ML estimates for known or invented materials (not calculations)

amorphous Sb57Ge15Te28 | ML-r2SCAN+rVV10 (remark: a learned potential made the glass) | formation energy: 0.1 eV/atom
junction between InGaAs (In content 43.75%) and InGaAs (In content 18.75%), coherently strained to (110)-oriented AlP0.6875Sb0.3125 | ML-HSE06+SOC (remark: this method failed a lab check) | electron barrier from the first layer into the second: 0.1 eV
CsRbNi9In11 in P-3m1 | ML-r2SCAN+rVV10 | shear modulus: 21 GPa
YCuNiS4 in Pm | ML-hybrid DFT (HSE06) | estimated band gap: 0.1 eV
P-6m2 TaN(10-10) on Pnnm InS(010) | ML-r2SCAN+rVV10 with HSE06 band edges (remark: this method failed a lab check) | electron barrier: 0.8 eV
Y(0001) deposited on Li-terminated γ-LiAlO2-structured LiAlO2(101) | ML-r2SCAN+rVV10 (remark: this method failed a lab check) | work of separation: 1.3 J/m²
orthorhombic CLa2N2Ru in Immm, orthorhombic | ML-DFT (r2SCAN) | bulk modulus: 161 GPa
triclinic CrP2RbS5Se2 in P-1, triclinic | ML-r2SCAN+rVV10 (remark: without LO-TO splitting) | top optical phonon: 610 cm⁻¹
In0.5625Al0.0625Ga0.375As/In0.75Ga0.25As0.3125P0.6875 on AlP0.4375Sb0.5625(001) | ML-HSE06+SOC (remark: this method failed a lab check) | electron barrier from the first layer into the second: 0.2 eV
tetragonal As2Zn in P43212, tetragonal, O on the As site | ML-r2SCAN with HSE06 band edges (remark: further charges may be stable) | transition level above valence band (+1/0): 0.7 eV
tetragonal As2BaMg2 in I4/mmm, tetragonal, (100) face | ML-DFT (r2SCAN) | surface energy: 0.7 J/m²
melt-quenched amorphous La2O3-doped TiO2 (5.8 mol% La2O3) | ML-DFT (r2SCAN) (remark: a learned potential made the glass) | static dielectric constant: 32